protactinium titanium manganese oxide Pa<sub>2</sub>Ti<sub>3</sub>MnO<sub>12</sub> (P-3m1)
functional: ML-DFT (r2SCAN)
ferromagnetic stabilization energy relative to the lowest competing magnetic order: -2 meV per magnetic atom

BaAgPt2Zn (I-4m2)
functional: ML-DFT (r2SCAN)
absorptive part of the interband relative permittivity at 3 eV: 12.7

Mo-Ru-Cu compound MoRu<sub>2</sub>Cu (Cmcm)
functional: ML-DFT (r2SCAN)
reflectivity at 650 nm: 66.2 %

Y-Zn-Ga compound Y<sub>5</sub>ZnGa (Cmcm)
functional: ML-DFT (r2SCAN)
maximum plasma frequency: 2.05 eV